Compound, Space group, Functional, Largest spin moment within a sphere [μB]
monoclinic Fe2Ir4Sr3, C2/m, ML-DFT (r2SCAN), 3.0
rhombohedral Al3CrPd2, R-3m, ML-DFT (r2SCAN), 3.2
CsLuBV3O11, Pnma, ML-r2SCAN+U, 0.9
orthorhombic Mn3Nb2Fe4As3Ir5, Pmc2_1, ML-DFT (r2SCAN), 3.6
rhombohedral IrLa, R-3m, ML-DFT (r2SCAN), 0.2
Rb2MnCu2NiF10, P3, ML-r2SCAN+U, 4.2
triclinic TiCoCuO6, P-1, ML-r2SCAN+U, 0.9
V(BF4)2, Pnma, ML-r2SCAN+U, 2.3
La2CoPbO6, P21/c, ML-r2SCAN+U, 2.6
triclinic Ni6FeMn5, P1, ML-DFT (r2SCAN), 3.6
cubic GaRhCoCu, F-43m, ML-DFT (r2SCAN), 1.8
monoclinic Mn3Ir5O16, Cm, ML-r2SCAN+U, 2.9